A fitted model's guesses for real and hypothetical materials:

[ML-r2SCAN] orthorhombic RuCaRa2O6 in #20: K_0 = 104 GPa
[ML-r2SCAN] Ba3V2H2O5 in Immm: CBM effective mass = 2.0 m0
[ML-r2SCAN+rVV10 with HSE06 band edges] Fd-3m ZnCr2O4(100) on Fm-3m SrF2(111): valence band offset of ZnCr2O4 with respect to SrF2 = 3.2 eV
[ML-r2SCAN] (3 1 0)-oriented tetragonal Y5BS4 surface in #87: workfunction = 2.6 eV
[ML-r2SCAN+U+rVV10 and HSE06] monoclinic Na2Co(H2P2O7)2·4H2O in #11: high-frequency dielectric constant ε_∞ = 2.3
[ML-HSE06] monoclinic ZrSr3Si2O9 in #15: estimated VBM–CBM gap = 6.1 eV
[ML-r2SCAN+rVV10] orthorhombic Sn6PN2 in #25: G = 25 GPa
[ML-r2SCAN with HSE06 band edges] Cu3Se2/SiGe(100) interface (remark: this method failed a lab check): E_c − E_F at the interface = 0.7 eV
[ML-r2SCAN] crystalline TiReN2 on amorphous HfO2 with 4.5 O/nm² between them (remark: a learned potential made the glass; this method failed a lab check): EWF = 4.9 eV
[ML-r2SCAN] Ag in P63/mmc, dilute Ni solute: E_sol relative to the pure solute element = 0.9 eV
[ML-r2SCAN] orthorhombic PON in #62: effective hole mass = 1.8 m0
[ML-PBEsol] tetragonal Pd9CuCrNb in #123: intrinsic resistivity at 300 K = 33 μΩ-cm